Estimated by a model fitted to DFT

{"formula": "zinc-blende SiGe", "case": "one P atom in place of a host Ge atom and substitutional In on the Si site on neighbouring sites, an ordered alloy", "xc": "ML-predicted HSE06", "neutral-state association energy [eV]": 1.88}
{"formula": "low quartz (SiO2)", "case": "Se on O's site next to interstitial Cu", "xc": "surrogate HSE06", "binding energy (positive if they attract) (Se_O(+1) + Cu_i(+1) → Se_O–Cu_i(+2)) [eV]": 0.13}
{"formula": "YF3", "sg": "Pnma", "case": "Co migration by the interstitial mechanism, orthorhombic, charge 0", "xc": "ML-estimated r2SCAN", "hopping barrier for long-range diffusion [eV]": 0.65}
{"formula": "4H-SiC", "sg": "P63mc", "case": "Cl replacing a C atom next to Cl replacing a C atom", "xc": "ML-HSE06", "remark": "shallow levels aren't counted", "transition level above valence band (+1/0) [eV]": 2.39}
{"formula": "bixbyite Y2O3", "case": "extra C atom between lattice sites adjacent to the Si-on-O substitution", "xc": "ML-estimated HSE06", "neutral-state association energy [eV]": 2.94}
{"formula": "monoclinic ZrO2", "case": "Ba_Zr-Hf_Zr pair", "xc": "ML-estimated HSE06", "remark": "shallow levels aren't counted", "ε(0/-2) measured down from the conduction band edge [eV]": 3.62}
{"formula": "zinc-blende ZnTe", "case": "B on Zn's site next to a vacancy of Te", "xc": "ML-HSE06", "pair binding energy at total charge +1 [eV]": 0.18}
{"formula": "θ-Al2O3", "case": "Fe at an interstitial site directly beside a single Zn atom replacing Al", "xc": "ML-HSE06", "complex binding energy for total charge -1 [eV]": 0.32}
{"formula": "β-Si3N4", "case": "N monovacancy in the first coordination shell of a single Hf atom replacing Si", "xc": "ML-HSE06", "defect-pair binding energy for Hf_Si(0) + v_N(0) → Hf_Si–v_N(0) [eV]": 1.78}
{"formula": "wurtzite AlN", "case": "extra, interstitial Li atom beside Ti substituting for Al", "xc": "ML-estimated HSE06", "binding energy (positive if they attract) (Fermi level at the valence band's top) [eV]": -0.47}
{"formula": "α-GaN", "case": "As in place of one Ga atom paired with a C atom at an interstitial site", "xc": "estimated HSE06", "remark": "shallow levels aren't counted", "distance of the +1/0 level below the conduction band [eV]": 1.02}
{"formula": "silicon", "case": "Ag substituting for Si directly beside an extra N atom between lattice sites", "xc": "ML-HSE06", "remark": "shallow levels aren't counted", "0/-1 level below the conduction band minimum [eV]": 0.36}
{"formula": "bulk 2H-WSe2", "case": "C on Se's site next to Ta on W's site", "xc": "ML-estimated HSE06", "remark": "shallow levels aren't counted", "-1/-2 thermodynamic level (from VBM) [eV]": 1.09}
{"formula": "quartz-type GeO2", "case": "Co interstitial [+3]", "xc": "surrogate HSE06", "kinetic barrier to long-range diffusion [eV]": 0.42}
{"formula": "cubic Sc2O3", "case": "Cu on Sc's site next to F on O's site", "xc": "ML-predicted HSE06", "binding energy of the pair in charge state +1 [eV]": 0.49}
{"formula": "monoclinic HfO2", "case": "complex of substitutional B on the Hf sublattice and an extra, interstitial Li atom", "xc": "estimated HSE06", "remark": "shallow levels aren't counted", "ε(+2/+1) measured down from the conduction band edge [eV]": 5.3}
{"formula": "tetragonal SnO", "case": "nearest-neighbour pair of one Zr atom in place of a host Sn atom and a single Mn atom replacing Sn", "xc": "ML-HSE06", "fixed-charge binding energy (q = 0) [eV]": 0.15}
{"formula": "CaF2", "sg": "Fm-3m", "case": "carbon replacing a calcium atom paired with germanium replacing a calcium atom", "xc": "surrogate HSE06", "stabilization energy of the pair in C_Ca(0) + Ge_Ca(0) → C_Ca–Ge_Ca(0) [eV]": 2.14}
{"formula": "BN", "case": "mobile interstitial Cu in charge state -1, hexagonal", "xc": "estimated HSE06", "rate-limiting migration barrier [eV]": 0.17}
{"formula": "sinoite (Si2N2O)", "case": "Se atom occupying a N site next to a Co atom at an interstitial site", "xc": "ML-HSE06", "remark": "shallow levels aren't counted", "ε(+2/+1) above the valence band maximum [eV]": 3.62}
{"formula": "Ga2O3", "case": "Na(Ga) diffusing via V(Ga) carrying total charge -5, β-phase", "xc": "ML-r2SCAN", "kinetic barrier to long-range diffusion [eV]": 1.96}
{"formula": "Hf0.5Zr0.5O2 in hafnia's polar orthorhombic form, with Hf and Zr in alternate (001) planes", "case": "Si_Hf substitution beside Cd substituting for Zr", "xc": "ML-HSE06", "stabilization energy of the pair in Cd_Zr(0) + Si_Hf(+1) → Cd_Zr–Si_Hf(+1) [eV]": 0.86}
{"formula": "rhombohedral LaAlO3", "case": "Nb on La's site next to Y on La's site", "xc": "ML-estimated HSE06", "equilibrium binding energy at the conduction band's bottom [eV]": 0.08}
{"formula": "tungstenite (WS2)", "sg": "P63/mmc", "case": "one Cr atom in an interstitial position immediately neighbouring the F interstitial", "xc": "ML-estimated HSE06", "binding energy associated with Cr_i(+2) + F_i(-1) → Cr_i–F_i(+1) [eV]": 1}
{"formula": "cassiterite (SnO2)", "case": "calcium atom occupying a tin site paired with antimony substituting for tin", "xc": "ML-HSE06", "binding energy (positive if they attract) (between neutral defects) [eV]": 2.69}
{"formula": "ceria (CeO2)", "case": "W_Ce-Cu_i pair", "xc": "ML-predicted HSE06", "stabilization energy of the pair in W_Ce(0) + Cu_i(+1) → W_Ce–Cu_i(+1) [eV]": 0.84}
{"formula": "zinc-blende AlAs", "case": "Li_i defect adjacent to one Al atom in an interstitial position", "xc": "surrogate HSE06", "remark": "shallow levels aren't counted", "transition level below conduction band (+4/+2) [eV]": 1.69}
{"formula": "zinc-blende GaP", "case": "interstitial Zr atoms in the +2 charge state", "xc": "estimated HSE06", "activation energy for migration [eV]": 1.82}
{"formula": "C", "sg": "Fd-3m", "case": "Ge on C's site next to interstitial Li", "xc": "ML-predicted HSE06", "energy released by the reaction Ge_C(0) + Li_i(+1) → Ge_C–Li_i(+1) [eV]": 0.27}
{"formula": "zinc-blende GaAs", "case": "complex of a F_As substitution and an arsenic vacancy", "xc": "surrogate HSE06", "defect-pair binding energy for F_As(0) + v_As(-1) → F_As–v_As(-1) [eV]": 0.97}
{"formula": "zinc-blende InP", "case": "C on P's site next to interstitial Fe", "xc": "estimated HSE06", "remark": "shallow levels aren't counted", "E(+1/0) − E_VBM [eV]": 0.71}
{"formula": "bixbyite In2O3", "sg": "Ia-3", "case": "beryllium on the indium site next to tungsten replacing an indium atom", "xc": "ML-HSE06", "binding energy (positive if they attract) (Fermi level at mid-gap) [eV]": 1.45}